Properties predicted by machine learning for real and hypothetical materials:

When Sc2SbCu4Ga in R-3m is calculated with ML-DFT-r2SCAN, the intraband plasma frequency is 3.37 eV.
We ran ML-r2SCAN+rVV10 on Li(110) on W2C(101) (ζ-Fe2N structure) (remark: this method failed a lab check) and found that its work of interfacial separation per unit area is 2.60 J m-2.
We ran ML-r2SCAN+rVV10 on TaP3O10 in P4/n (remark: without LO-TO splitting) and found that its highest phonon wavenumber at q = 0 (without LO–TO splitting) is 1311 cm^-1.
We ran ML-r2SCAN with hybrid band edges on an amorphous Si0.7B0.3O1.85/monolayer MoTe2 stack (remark: a learned potential made the glass; this method failed a lab check) and found that its conduction band offset (Si0.7B0.3O1.85 minus MoTe2) is 2.72 eV.
When a-Si0.72Ca0.17Y0.11OxNy (N/(N+O) = 0.5) is calculated with ML-DFT-r2SCAN (remark: a learned potential made the glass), the static k value is 9.7.
When a Be-for-B substitution (BeB) in boron phosphide in P42/nmc is calculated with ML-r2SCAN with HSE06 band edges (remark: further charges may be stable), the (0/+) donor level above the valence band is 0.01 eV.
We ran ML-r2SCAN with HSE06 band edges on AlN(0001) contacted by WIr3 (remark: this method failed a lab check) and found that its electron Schottky barrier is 3.35 eV.
We ran ML-DFT-r2SCAN on AlNb on amorphous SiO2 (remark: a learned potential made the glass) and found that its work per unit area to separate the interface without relaxation is 0.96 J m-2.
When the (01-12) surface of ZnIr3Zr2 in P-3m1 is calculated with ML-DFT-r2SCAN, the workfunction is 4.20 eV.
When a native O interstitial (O(i)) in Er4Sr3Ba3O12 in P21/c (growth conditions most conducive to defect formation) is calculated with ML-r2SCAN with HSE06 band edges (remark: further charges may be stable), the midgap formation energy is 0.30 eV.
We ran ML-r2SCAN+rVV10 on I4/mmm Th2N2Te(102) on Pnma MoO3(100) (remark: this method failed a lab check) and found that its interface separation energy is 0.81 J m-2.
We ran ML-r2SCAN with hybrid band edges on an amorphous B0.8Mg0.2O1.4/InGaAs2 stack (remark: a learned potential made the glass; this method failed a lab check) and found that its conduction band offset (B0.8Mg0.2O1.4 minus InGaAs2) is 4.59 eV.
When Nd6N3S4Cl in P4/nbm is calculated with ML-rev-vdW-DF2 (remark: 4f levels left out), the predicted E_gap is 0.93 eV.
We ran ML-DD-RSH-CAM on a Mg-for-Dy substitution (MgDy) in CuDy3GeSe7 in P63 (remark: further charges may be stable; 4f levels left out) and found that its (0/+) donor level above the valence band is 0.17 eV.
We ran ML-DFT-r2SCAN on a dilute solid solution of scandium in titanium in P63/mmc and found that its ΔH_sol (elemental solute reference) is 0.44 eV.
When amorphous Hf58Ge28Nb14 oxide is calculated with ML-r2SCAN+rVV10 (remark: a learned potential made the glass), the formation energy is -3.03 eV per atom.